ML estimates for real and hypothetical materials (not first-principles results).

ML-r2SCAN meta-GGA run on orthorhombic Ca8Zn17Cu18Ru3 (space group Amm2, orthorhombic) finished: shear elastic modulus = 38.5 GPa
ML-r2SCAN meta-GGA run on monoclinic CaNiFe2O6 (space group C2/m, monoclinic) finished: shear elastic modulus = 55 GPa
ML-r2SCAN meta-GGA run on trigonal BaLa5Ga4Ir (space group P321, trigonal) finished: shear elastic modulus = 19.0 GPa
ML-r2SCAN meta-GGA run on triclinic CsRbSc2Te4 (space group P1, triclinic) finished: shear elastic modulus = 8.6 GPa